Machine-learning estimates, not calculations

antifluorite Ir2P(111)/CsCl-type TmTl(111) interface
functional: estimated r2SCAN+rVV10
work of separation: 3.29 J/m²

Fm-3m TbAs(100) on Fm-3m Ir(100)
functional: estimated r2SCAN+rVV10
work of separation: 3.31 J/m²